HfLiCsTe$_{3}$ (space group Cmcm, #63) was studied in ML-r2SCAN+rVV10, where its atomization energy per atom equals 3.91 eV/atom. FeCu$_{3}$F$_{8}$ (space group P1, #1) was studied in ML-r2SCAN+U, where its max. atomic-sphere spin moment m$_{s}$ equals 3.84 Bohr magnetons. Within ML-r2SCAN+D4, HfTiBi2 (space group P4mm) is found to have an electronic density of states at the Fermi level N(E$_{F}$) of 0.574 per eV per atom. Within ML-r2SCAN, Fe$_{2}$TiSiO$_{6}$ (space group R3m, #160) is found to have a density of 4.49 g cm⁻³. Within ML-r2SCAN+rVV10 shifted to the HSE06 gap, Al$_{4}$Te$_{3}$O (space group P6$_{3}$mc, #186) is found to have an ideal solar cell efficiency η (thickness L = 0.5 μm, direct absorption) of 11.2 %. Within ML-r2SCAN, CuGaTi$_{7}$Ge (space group Imma, #74) is found to have a magnitude of the spin polarization at the Fermi level of 0.3 %. Within ML-HSE06 + spin-orbit coupling, the Al$_{x}$Ga$_{1-x}$Sb (x = 0.3125)/In$_{0.6875}$Al$_{0.3125}$As$_{0.875}$P$_{0.125}$ interface (substrate: InAs$_{0.125}$P$_{0.875}$(001)) is found to have an estimated energy gap of In$_{0.6875}$Al$_{0.3125}$As$_{0.875}$P$_{0.125}$ of 1.11 eV. Cu$_{5}$Pd$_{6}$Sc (space group Cmmm, #65) was studied in ML-r2SCAN, where its interband imaginary permittivity ε″ at 1.25 eV equals 29.9. Within ML-r2SCAN, Hf2ZnCu (space group P4/mmm) is found to have an interband imaginary permittivity ε″ at 1 eV of 27.5. Within ML-r2SCAN, Ba2Co4Ga3Ta (space group P-4m2) is found to have a root-mean-square Fermi velocity of 2.35 ×10⁵ m/s. Within ML-r2SCAN+rVV10, BiY$_{5}$Te$_{4}$ (space group C2/m, #12) is found to have an elastic stiffness constant C$_{44}$ of 41.9 GPa. Ta2Au9Zn (space group P4/mmm) was studied in ML-r2SCAN, where its σ$_{abs}$/V for a small spherical nanoparticle in water at λ = 700–1350 nm equals 4.13 μm²/μm³. SnV$_{8}$La$_{2}$PN$_{2}$ (space group Pnma, #62) was studied in ML-r2SCAN, where its Fermi-level DOS including spin-orbit effects equals 0.574 per eV per atom. Within ML-r2SCAN, CaGa2P2O7 (space group R32) is found to have an ionic permittivity of 5.1. Within ML-GW (G0W0@r2SCAN), magnesium germanium nitride (MgGeN$_{2}$) (space group P-3m1, #164) is found to have an estimated minimum direct band gap of 3.88 eV. Hg$_{2}$SnTe$_{2}$Se (space group R-3m, #166) was studied in ML-r2SCAN+rVV10, where its solar-weighted absorptance of an optically thick sample equals 53.4 %.